Estimated by a model fitted to DFT

rutile (TiO2), Si on the Ti sublattice as a nearest neighbour of interstitial N by estimated HSE06 (remark: shallow levels aren't counted) → +1/0 transition level relative to the CBM (downward) 1.44 eV